# Output of a DFT surrogate for possibly hypothetical materials (not simulated directly)

We ran ML-DFT-r2SCAN on Sc8Ag2Al (space group C2/m) and found that its estimated electronic band gap is 0.00 eV.
We ran ML-DFT-r2SCAN on Zr7TiS16 (space group P-1) and found that its electronic part of the relative permittivity (ε_el) is 9.5.
When Na4Li7Bi3GeTe9 (space group C2221) is calculated with ML-HSEsol, the formation enthalpy is -0.79 eV per atom.
When LaNi4Ga (space group Cmmm, #65) is calculated with ML-DFT-r2SCAN, the bare plasma frequency ω_pl is 3.69 eV.